Every entry in this file is a machine-learned estimate of what the listed functional would return, not a calculated or measured result. Some random noise has been added.

Using ML-predicted HSE06, we find that the trapping energy (energy released when the neutral cluster binds one more neutral interstitial) for germanium containing an interstitial Zn atom attached to a vacancy whose nearest neighbours include two Al is about 3.6 eV.
We report the ML-predicted HSE06 pairing energy (isolated neutral defects minus neutral pair, positive if bound) for a defect pair in Si with one In atom in place of a host Si atom next to interstitial Nb as about 1.7 eV.
With the ML-predicted HSE06 functional, the neutral binding energy (referenced to the two isolated neutral defects, positive if pairing is favoured) for the Cu_i defect paired with the O-on-Si substitution at nearest-neighbour distance in Si (Fd-3m) works out to 1.9 eV.
For the trapping energy (energy released when the neutral cluster binds one more neutral interstitial) for the Hf_i defect added to a cluster of two S substituted next to a vacancy in germanium, the ML-predicted HSE06 value is 3.4 eV.
System: the 1NN complex of Br occupying one Ge site with interstitial vanadium in Ge; functional: ML-predicted HSE06; pair stabilization energy (energy saved by combining two neutral defects into a neutral complex): about 2.84 eV.
In the case of substitutional Y on the Ge site and the Zn-on-Si substitution in adjacent positions in the SiGe, ordered as zinc blende (the real alloy is random) lattice (remark: all defects neutral), the binding energy from ML-predicted HSE06 is 1.8 eV.
Our ML-predicted HSE06 estimate of the binding energy (energy released when two neutral defects form a neutral pair) for the Fe-on-Ge substitution and Ta at a site normally held by Ge side by side in SiGe (F-43m) is about 1.3 eV.
Density functional theory with ML-predicted HSE06 puts the defect binding energy (pair and separate parts all uncharged, positive means bound) for Si (Fd-3m) with one W atom in an interstitial position sitting right next to substitutional Ba at 3.0 eV.
Turning to a vacancy decorated with one Sn and two Te on adjacent substitutional sites in Ge, the ML-predicted HSE06 total neutral-cluster binding energy amounts to 5.1 eV.
The short answer is that the ML-predicted HSE06 interstitial-to-cluster binding energy for a dopant-vacancy complex of composition Ga4V in silicon after capturing a single Ta interstitial (remark: all defects neutral) is about 2.0 eV.
